Values estimated by a neural network for known or invented materials (not calculations):

| Compound | Symmetry | Case | Method | Result |
|---|---|---|---|---|
| Ca2 O16 Zr7 | R$\bar{3}$ | - | ML-DFT (r2SCAN) | static dielectric constant 21.0 |
| Cr1 Na4 Se8 Sn1 V1 | Cmc2$_1$ | (1 0 0) facet, from the bulk band edges | ML-hybrid DFT (HSE06) | ionization energy 5.70 eV |